Machine-learning estimates, not calculations

surrogate HSE run on Al2O3 (R-3c), Ni migration by the vacancy mechanism, corundum, on Al's site, paired with a vacancy of Al, charge -2 finished: migration barrier = 2.46 eV
ML-predicted HSE run on 4H-SiC, Ru–vacancy pair moving on the Si sublattice, charge state +1 finished: migration barrier = 5.5 eV
ML-HSE run on zinc-blende ZnSe, Sᵢ migration, charge state 0 finished: migration barrier = 0.73 eV